These calculated values have been blurred a little, so none is exact.

What does approximate DFT (r2SCAN) give for the highest saddle-point energy for solute jumps of La-vacancy-assisted migration of La-site Mg in lanthanum(III) oxide (P-3m1, hexagonal, net charge -4) (remark: The guest and the vacancy have formal charges of one sign, so they may repel, and be kept together only by the definition)? about 1.50 eV.
With approximate hybrid DFT (HSE06), the transition level ε(+4/+3) measured from the VBM for F on the O site adjacent to an interstitial N atom in monoclinic hafnium dioxide (P2_1/c) (remark: F_O–N_i can rearrange into a lower defect) is 0.58 eV.
Our approximate DFT (r2SCAN) estimate of the transition level ε(+2/+1) measured from the VBM for P on the Si site adjacent to a C monovacancy in 4H-carborundum is 0.7 eV.
Going by approximate r2SCAN+rVV10, the unrelaxed work of adhesion for monolayer h-BN on As(0001) should be about 0.01 J m-2.
The separation work for Fe2B(211) on top of Si(110) (remark: this method failed a lab check: work of separation), according to approximate r2SCAN+rVV10, is 3.38 J m-2.
The approximate hybrid DFT (HSE06) transition level ε(+2/0) measured from the VBM for Se on the As site adjacent to Se on the As site in zinc-blende gallium monoarsenide (F-43m) (remark: the host may rearrange around Se_As–Se_As(0); at or just beyond a band edge in HSE06) is about 1.26 eV.
Approximate r2SCAN+rVV10 with HSE06 band edges predicts the electron barrier height for ML WSi2N4 on a CoSi2(111) electrode (remark: this method failed a lab check: a barrier's change between two contacts, against spectra) to be about 1.96 eV.
Property: Ev(MoS2) - Ev(CaI2); system: a bilayer with CaI2 on top of MoS2 (remark: this method failed a lab check: barrier for holes); approximate r2SCAN+rVV10 with HSE06 band edges value: about 0.7 eV.
Our approximate hybrid DFT (HSE06) estimate of the binding energy Eb (energy released on pairing) for neutral pair from neutral constituents for K on Sn's site next to Y on Sn's site in alpha-SnO (P4/nmm) is 0.40 eV.
